formula; theory; remark; n-SBH [eV]
TaNi2Ga on top of AlN(10-10); ML-r2SCAN with HSE06 band edges; this method failed a lab check; 2.68
V2C on top of AlGaAs2(001); ML-r2SCAN with HSE06 band edges; this method failed a lab check; 0.84
ScIn3 on AlGaN2(10-10); ML-r2SCAN with HSE06 band edges; this method failed a lab check; 1.44
La2Sn5 on Ge(001); ML-r2SCAN with HSE06 band edges; this method failed a lab check; 0.38
ZrNi on top of InGaAs2(110); ML-r2SCAN with HSE06 band edges; this method failed a lab check; -0.16
Hf2Pd on GaP(001); ML-r2SCAN with HSE06 band edges; this method failed a lab check; 0.98
Pd on top of Ge(100); ML-r2SCAN with HSE06 band edges; this method failed a lab check; 0.63
ZrPt3 on top of c-BN(110); ML-r2SCAN with HSE06 band edges; this method failed a lab check; 2.96
Ti3Sb on top of H-terminated diamond(110); ML-r2SCAN with HSE06 band edges; this method failed a lab check; 4.91
ZrVSi on SiGe(110); ML-r2SCAN with HSE06 band edges; this method failed a lab check; 0.56
ErSb on top of Si(110), with Ca segregation; ML-r2SCAN with HSE06 band edges; "this method failed a lab check; 4f levels left out"; 0.55
PdSb2 on top of AlGaN2(0001); ML-r2SCAN with HSE06 band edges; this method failed a lab check; 1.54
ZrZn on α-Ga2O3(0001); ML-r2SCAN with HSE06 band edges; this method failed a lab check; 0.05
TaGe2 on top of GaN(0001); ML-r2SCAN with HSE06 band edges; this method failed a lab check; 1.17
TiRe on top of InAlAs2(110); ML-r2SCAN with HSE06 band edges; this method failed a lab check; 0.40
WIr3 on top of Si(110); ML-r2SCAN with HSE06 band edges; this method failed a lab check; 0.60